a (121)-oriented orthorhombic Ba2HfReN5 surface (Imma, orthorhombic) was studied in an ML model of the study of adsorption in HSE06 (starting from r2SCAN's structures), where its HSE06 adsorption energy of H equals -0.8 eV.
Within ML-RPBE, a (001)-oriented tetragonal Al3Ta2P2N4 surface (I4/mmm, tetragonal) is found to have an adsorption energy of atomic oxygen at the GGA-RPBE level of 0.2 eV.
The (001) surface of Lu4As3Se (Cmmm) was studied in an ML model of the study of adsorption in HSE06 (starting from r2SCAN's structures), where its HSE06 adsorption energy of O equals -0.3 eV.
The (11-20) surface of Bi3SbS6 (R3m) was studied in ML-RPBE, where its adsorption energy of atomic nitrogen at the GGA-RPBE level equals 1.7 eV.
Within an ML model of the study of adsorption in HSE06+D4 (starting from r2SCAN's structures), a (100)-oriented monoclinic Rh14Mo5O36 surface (C2, monoclinic) is found to have an OH adsorption energy (HSE06+D4) of 0.2 eV.
Within an ML model of the study of adsorption in HSE06+D4 (starting from r2SCAN's structures), the (010) face of orthorhombic Cu3Ge (copper germanide) (Cmcm, orthorhombic) is found to have a NH3 adsorption energy (HSE06+D4) of -0.7 eV.
Within an ML model of the study of adsorption in HSE06 (starting from r2SCAN's structures), a (011)-oriented orthorhombic CaAu3Pd2 surface (Immm, orthorhombic) is found to have a ΔE_ads(CO) at the HSE06 level of -1.3 eV.
a (0001)-oriented rhombohedral ZrMn2 surface (R-3m, rhombohedral) was studied in ML-RPBE, where its adsorption energy of atomic nitrogen at the GGA-RPBE level equals -1.9 eV.
Within an ML model of the study of adsorption in HSE06+D4 (starting from r2SCAN's structures), a (111)-oriented tetragonal Y4MgRuIr4 surface (P4mm, tetragonal) is found to have an energy of adsorption of hydrogen from D4-corrected HSE06 of -1.4 eV.
Within ML-r2SCAN, a (001)-oriented CeScSi-type GdTiGe surface is found to have a r2SCAN-calculated sulfur adsorption energy ΔE_S of -2.5 eV.
Within ML-RPBE, a (110)-oriented cubic La8Bi4Pt3S21 surface (F-43m, cubic) is found to have an adsorption energy of atomic hydrogen at the GGA-RPBE level of -0.4 eV.
Within ML-r2SCAN, a (114)-oriented tetragonal CrMn3Ni12 surface (P4/mmm, tetragonal) is found to have a r2SCAN-calculated chlorine adsorption energy ΔE_Cl of -1.8 eV.
Within ML-r2SCAN, the (031) surface of CoRh2Ge3 (Pnma) is found to have a r2SCAN-calculated hydrogen adsorption energy ΔE_H of -0.4 eV.
a (010)-oriented monoclinic La2NiGeO6 surface (P2_1/c, monoclinic) was studied in an ML model of the study of adsorption in HSE06+D4 (starting from r2SCAN's structures), where its energy of adsorption of sulfur from D4-corrected HSE06 equals 0.0 eV.
Within ML-RPBE, a (0001)-oriented trigonal LaAu6Bi2 surface (P3m1, trigonal) is found to have an adsorption energy of atomic hydrogen at the GGA-RPBE level of 0.2 eV.
a (114)-oriented tetragonal Pt4Zn3Al surface (I4/mmm, tetragonal) was studied in ML-RPBE, where its adsorption energy of atomic oxygen at the GGA-RPBE level equals 0.4 eV.